Estimated by a model fitted to DFT

Within surrogate r2SCAN+rVV10, Pm-3m KZnF3(100) on R-3 La4Ti3O12(0001) is found to have a work of separation of 1.07 J/m².
Within surrogate r2SCAN+rVV10, the F$\bar{4}$3m GaSb(110)/Fddd Sc$_{2}$Se$_{3}$(001) interface is found to have a work of separation of 0.37 J/m².
the P4$_{2}$/mnm MgSb$_{2}$O$_{6}$(100)/P2$_{1}$3 OsSi(100) interface was studied in surrogate r2SCAN+rVV10, where its work of separation equals 2.87 J/m².
Within surrogate r2SCAN+rVV10, Pb(111) on MoO2(−101) (tugarinovite structure) (remark: this method has passed no lab check, and failed one on pairs that react) is found to have a work of separation of 0.57 J/m².
the I4/mcm CuAl$_{2}$(211)/Pnma Cr$_{3}$C$_{2}$(001) interface was studied in surrogate r2SCAN+rVV10, where its work of separation equals 3.75 J/m².
Within surrogate r2SCAN+rVV10, the I4/mcm CuAl$_{2}$(101)/Pm$\bar{3}$m AuZn(111) interface is found to have a work of separation of 2.35 J/m².
Within surrogate r2SCAN+rVV10, the P6$_{2}$22 NbSi$_{2}$(10$\bar{1}$0)/Fm$\bar{3}$m RbBr(100) interface (remark: this method failed a lab check: work of separation) is found to have a work of separation of 0.71 J/m².
Pm-3m TiIr3(111) on R-3c AlF3(0001) was studied in surrogate r2SCAN+rVV10 (remark: this method failed a lab check: work of separation), where its work of separation equals 0.82 J/m².
P21/c Pd7Se2(10-1) on Cmcm NaAlF4(010) was studied in surrogate r2SCAN+rVV10 (remark: this method failed a lab check: work of separation), where its work of separation equals 0.4 J/m².
R-3m CuGaO2(01-12) on F-43m GaP(110) was studied in surrogate r2SCAN+rVV10, where its work of separation equals 0.51 J/m².
Within surrogate r2SCAN+rVV10, the P6/mmm MgB$_{2}$(10$\bar{1}$0)/R3m InSe(0001) interface (remark: this method failed a lab check: work of separation) is found to have a work of separation of 0.82 J/m².
Within surrogate r2SCAN+rVV10, Y(0001) on rutile-structured SnO$_{2}$(110) (remark: this method failed a lab check: a work of adhesion's change between two substrates) is found to have a work of separation of 5.73 J/m².
Fm-3m Ni(110) on P4/mmm TiAlN2(110) [rock salt (100)] was studied in surrogate r2SCAN+rVV10, where its work of separation equals 2.71 J/m².
P63/mmc InGaO3(0001) on P63/mmc AgCoO2(0001) was studied in surrogate r2SCAN+rVV10, where its work of separation equals 1.29 J/m².
Within surrogate r2SCAN+rVV10, the Pm$\bar{3}$m ScPt$_{3}$(111)/I4/mcm Mo$_{5}$Si$_{3}$(101) interface is found to have a work of separation of 4.11 J/m².
Pnnm NiSb2(110) on P42/nmc ZrO2(001) was studied in surrogate r2SCAN+rVV10 (remark: this method failed a lab check: work of separation), where its work of separation equals 0.76 J/m².
Within surrogate r2SCAN+rVV10, Imma Zn2SnO4(001) [spinel (100)] on Fm-3m Xe(100) is found to have a work of separation of 0.22 J/m².
the I4$_{1}$/amd Sn(110)/P$\bar{6}$m2 TaN(10$\bar{1}$1) interface was studied in surrogate r2SCAN+rVV10, where its work of separation equals 3 J/m².
Within surrogate r2SCAN+rVV10, the Pm$\bar{3}$m YPd$_{3}$(100)/F$\bar{4}$3m ScPtSb(100) interface (remark: this method failed a lab check: work of separation) is found to have a work of separation of 2.66 J/m².
Within surrogate r2SCAN+rVV10, the C2/m Nb$_{2}$Se(001)/Fm$\bar{3}$m Pd(111) interface is found to have a work of separation of 2.47 J/m².
Within surrogate r2SCAN+rVV10, the P6$_{3}$/mmc TaS$_{2}$(0001)/P6/mmm FeSn(10$\bar{1}$0) interface is found to have a work of separation of 1.09 J/m².
the Fm$\bar{3}$m DyH$_{2}$(111)/P4$_{2}$/mnm FeF$_{2}$(001) interface was studied in surrogate r2SCAN+rVV10 (remark: this method failed a lab check: work of separation), where its work of separation equals 2.2 J/m².
Within surrogate r2SCAN+rVV10, the Fm$\bar{3}$m Ag(111)/Pm$\bar{3}$m CoAl(110) interface is found to have a work of separation of 2.53 J/m².
the P$\bar{3}$m1 Ag$_{2}$F(01$\bar{1}$1)/Fm$\bar{3}$m Mg$_{2}$Si(110) interface was studied in surrogate r2SCAN+rVV10 (remark: this method failed a lab check: work of separation), where its work of separation equals 2.43 J/m².
Within surrogate r2SCAN+rVV10, the I$\bar{4}$2d CaGeN$_{2}$(001)/I$\bar{4}$2d SiO$_{2}$(001) interface is found to have a work of separation of 2.48 J/m².
Within surrogate r2SCAN+rVV10, the P2$_{1}$3 PdGa(110)/Fd$\bar{3}$m Ti$_{2}$C(110) interface is found to have a work of separation of 3.92 J/m².
the I4/mmm Y$_{2}$BiO$_{2}$(101)/C2/m NbTe$_{2}$(10$\bar{1}$) interface was studied in surrogate r2SCAN+rVV10, where its work of separation equals 1 J/m².
Within surrogate r2SCAN+rVV10, RuAl(110) on wurtzite-structured GaN(10$\bar{1}$0) (remark: this method failed its lab check) is found to have a work of separation of 2.41 J/m².
P-6m2 WC(10-10) on Pnma LaInO3(001) was studied in surrogate r2SCAN+rVV10 (remark: this method failed a lab check: work of separation), where its work of separation equals 1.69 J/m².
Within surrogate r2SCAN+rVV10, the Fm$\bar{3}$m PaN(100)/Pbcn Mo$_{2}$C(111) interface is found to have a work of separation of 3.55 J/m².
Within surrogate r2SCAN+rVV10, the Fd$\bar{3}$m LaRh$_{2}$(100)/Fm$\bar{3}$m YB$_{12}$(100) interface is found to have a work of separation of 3.6 J/m².
Within surrogate r2SCAN+rVV10, the P6$_{3}$/mmc Ti$_{2}$AlC(0001)/R$\bar{3}$m KDyS$_{2}$(0001) interface (remark: this method failed a lab check: work of separation) is found to have a work of separation of 0.38 J/m².